Estimated by a model fitted to DFT

When a Se substitutional on P neighboring an As substitutional on In in zinc-blende InP in #216 is calculated with surrogate HSE06, the pairing energy (energy cost of separating the pair) for neutral pair from neutral constituents is 0.59 eV.
We ran ML-HSE06 on Be on Al's site next to W on Al's site in θ-Al2O3 in C2/m and found that its pairing energy (energy cost of separating the pair) for Be_Al⁻¹ + W_Al⁺³ ⇌ (Be_Al-W_Al)⁺² is 1.66 eV.